Estimated by a model fitted to DFT

I4/mmm Hf3Te2(001) on P4/mmm MnIr(110) | estimated r2SCAN+rVV10 | work of separation W_sep 1.6 J/m2
Fm-3m TiN(100) on Fm-3m HoTe(100) | estimated r2SCAN+rVV10 | work of separation W_sep 1.1 J/m2
ZrSe2 (0001) with a Pt2B (0001) overlayer | estimated r2SCAN+rVV10 (remark: this method failed a lab check: work of separation) | work of separation W_sep 0.9 J/m2
TaSb2 (10-1) with a RuAl (100) overlayer | estimated r2SCAN+rVV10 | work of separation W_sep 3.9 J/m2
P63/mcm Mn5Ge3(10-10) on Fm-3m Cu(100) | estimated r2SCAN+rVV10 | work of separation W_sep 2.4 J/m2
MgSc2S4 (100) with an Au (111) overlayer | estimated r2SCAN+rVV10 (remark: this method failed a lab check: work of separation) | work of separation W_sep 0.8 J/m2
Im-3m Mo(110) on Pnnm CuSe2(001) | estimated r2SCAN+rVV10 | work of separation W_sep 3.6 J/m2
FeF2 (001) with a Si (111) overlayer | estimated r2SCAN+rVV10 | work of separation W_sep 1.7 J/m2
ThS2 (100) with a CuSe2 (101) overlayer | estimated r2SCAN+rVV10 (remark: this method failed a lab check: work of separation) | work of separation W_sep 0.3 J/m2
P4/mbm Hf3Si2(111) on P63mc AlN(10-10) | estimated r2SCAN+rVV10 (remark: this method failed a lab check: work of separation) | work of separation W_sep 2.8 J/m2
P42/nmc HfO2(001) on I4/mmm Ca4P2O(001) | estimated r2SCAN+rVV10 | work of separation W_sep 0.9 J/m2
Pm-3m YZn(110) on P4/mmm BaNb7O9(001) | estimated r2SCAN+rVV10 | work of separation W_sep 1.8 J/m2
KLaTe2 (10-14) with a ZrC (100) overlayer | estimated r2SCAN+rVV10 (remark: this method failed a lab check: work of separation) | work of separation W_sep 0.6 J/m2
TaRu (110) with a Cu3Sn (100) overlayer | estimated r2SCAN+rVV10 | work of separation W_sep 3.4 J/m2
K2UO4 (001) with a VRh3 (100) overlayer | estimated r2SCAN+rVV10 (remark: this method failed a lab check: work of separation) | work of separation W_sep 0.8 J/m2
CeO2 (111) with a CrB (111) overlayer | estimated r2SCAN+rVV10 (remark: this method failed a lab check: work of separation) | work of separation W_sep 1.9 J/m2
Ti5Si4 (001) with a Ta4N5 (001) overlayer | estimated r2SCAN+rVV10 | work of separation W_sep 3.1 J/m2
Cu3Sn (100) with a CuAu (101) overlayer | estimated r2SCAN+rVV10 | work of separation W_sep 2.3 J/m2
I4/mmm Pt2Si(101) on P21/m HfSe3(101) | estimated r2SCAN+rVV10 (remark: this method failed a lab check: work of separation) | work of separation W_sep 1 J/m2
rhombohedral InSe (0001) with a DyH2 (111) overlayer | estimated r2SCAN+rVV10 (remark: this method failed a lab check: work of separation) | work of separation W_sep 0.8 J/m2
BeO (10-10) with a CoSn (0001) overlayer | estimated r2SCAN+rVV10 (remark: this method failed a lab check: work of separation) | work of separation W_sep 1.3 J/m2
TiAl (001) with a Ru (0001) overlayer | estimated r2SCAN+rVV10 | work of separation W_sep 5.8 J/m2
Li2ZrF6 (10-11) with a Tm2O2S (0001) overlayer | estimated r2SCAN+rVV10 | work of separation W_sep 0.7 J/m2
P42/nmc ZrO2(100) on Fm-3m YN(100) | estimated r2SCAN+rVV10 | work of separation W_sep 2.1 J/m2